# Neural-network predictions for known or invented materials (not first-principles results)

[an ML model of a dielectric-dependent hybrid with spin–orbit coupling] BaHf0.75Sn0.25O3/SrHf0.75Ti0.25O3 on AgNbO3(001) (remark: this method failed a lab check): valence band lineup (BaHf0.75Sn0.25O3 measured from SrHf0.75Ti0.25O3) = -0.13 eV